Surrogate-model predictions

* rhombohedral NaTlO2 (10-14)/orthorhombic Ca2SiO4 (100): estimated r2SCAN+rVV10 work of separation 0.91 J/m²
* cubic LaS (100)/cubic KZnF3 (110): estimated r2SCAN+rVV10 (remark: this method failed a lab check: work of separation) work of separation 1.07 J/m²
* Pna21 CdP2(100) on P-43m Cu3VS4(110): estimated r2SCAN+rVV10 work of separation 0.88 J/m²
* P6/mmm TaB2(10-11) on P-3m1 Mg3Sb2(10-11): estimated r2SCAN+rVV10 (remark: this method failed a lab check: work of separation) work of separation 1.03 J/m²
* tetragonal SrWO4 (001)/tetragonal Ga2AsP (001) [zincblende (100)]: estimated r2SCAN+rVV10 work of separation 0.95 J/m²
* HfSi2 (111) with a TiN (001) overlayer: estimated r2SCAN+rVV10 (remark: this method has passed no lab check, and failed one on pairs that react) work of separation 1.56 J/m²
* F-43m GaSb(111)A on P-3m1 CaCd2As2(0001): estimated r2SCAN+rVV10 work of separation 0.65 J/m²
* monoclinic HfTe3 (001)/hexagonal Hf2S (0001): estimated r2SCAN+rVV10 work of separation 2.53 J/m²